# Estimates from a network trained on simulations for materials that may not exist (not first-principles results)

Compound, Symmetry, Case, Method, Remark, Result
Ag₁₆MnAl₇GeB₇O₃₂, P1, -, ML-DFT-r2SCAN, -, predicted band gap 0.35 eV
two-layer WCl₃ slab, -, -, ML-r2SCAN+rVV10, this method failed a lab check, work of separation 0.224 J/m²
LiH (100) with a ScNi₂ (100) overlayer, -, -, ML-r2SCAN+rVV10 with HSE06 band edges, this method failed a lab check, electron barrier 0.95 eV
PdTi₃, P6₃/mmc, (10-10) surface plane, ML-DFT-r2SCAN, -, work function 4.01 eV
Ba₃Sr₂Al₂Zn₉, P4/mmm, (001) surface plane, ML-DFT-r2SCAN, -, surface energy 0.43 J/m²
orthorhombic CdP₂, -, Si_P, ML-r2SCAN with HSE06 band edges, further charges may be stable, transition level above valence band (0/-1) 0.67 eV
bilayer Pb2Bi2S5, -, -, ML-r2SCAN+rVV10, this method failed a lab check, work of separation 0.286 J/m²
LiRaNiF₆, R-3m, -, ML-DFT-HSE06, -, predicted band gap 3.07 eV
interface of MgS with In₀.₂₅Al₀.₇₅As₀.₃₇₅P₀.₆₂₅ grown on GaAs(001), -, -, ML-HSE06 with spin–orbit coupling, this method failed a lab check, hole barrier from the first layer into the second -2.05 eV
C₁₈H₂₆N₆O₁₀, P-1, V_O, ML-r2SCAN with HSE06 band edges, further charges may be stable, transition level above valence band (+1/0) 0.65 eV
TmSc₇In₂Se₁₅, C2/c, "Seᵢ, at the chemical potential limit most favorable to the defect", ML-r2SCAN+rVV10 with HSE06 band edges, further charges may be stable, formation energy with Fermi level in mid gap 1.20 eV
InCrMo₂O₆, R3, -, ML-r2SCAN+U, -, bulk modulus 181 GPa
amorphous La45Al45Si10 oxide, -, -, an ML model of a learned potential, -, density 4.60 g/cm³
interface of PbSnO₃ with KNbO₃ grown on PbSn₀.₅Ti₀.₅O₃(001), -, -, an ML model of a dielectric-dependent hybrid with spin–orbit coupling, this method failed a lab check, hole barrier from the first layer into the second 0.38 eV
Y3NiZn2Al3, P-62m, -, ML-DFT-r2SCAN, -, formation energy -0.56 eV per atom
Ba₃CaSi₂, Pmc2₁, -, ML-DFT-r2SCAN, -, static dielectric constant 32.6
amorphous Si72Ta23Y5 oxynitride with 36% N, -, -, an ML model of a learned potential, -, density 4.10 g/cm³
Pr₂MgGeO₆, R-3, -, ML-DFT-r2SCAN, -, mean lattice thermal conductivity with one isotope of each element at 300 K by the Boltzmann equation in r2SCAN 2.90 W/(m K)
Ca2Ga2S5, Pbca, Hf on S's site, ML-DFT-HSE06, further charges may be stable, transition level above valence band (0/-1) 2.66 eV
Cu2MgSiSeS3, Cm, Li on Mg's site, ML-DD-RSH-CAM, further charges may be stable, transition level above valence band (0/-1) 0.43 eV
monolayer α-In₂Se₃ (tetrahedral In down) on a Mo (111) electrode, -, -, ML-r2SCAN+rVV10, -, unrelaxed work of separation 4.82 J/m²
La2AgAlS5, Cmc21, -, ML-DFT-r2SCAN, -, bulk modulus 68 GPa
CaAg/GaN (10-10) Schottky junction, -, -, ML-DFT-r2SCAN, -, interface energy 0.46 J/m²
monolayer WSSe (Se side down) on an IrO₂ (110) electrode, -, -, ML-r2SCAN+rVV10 with HSE06 band edges, this method failed a lab check, electron barrier 1.92 eV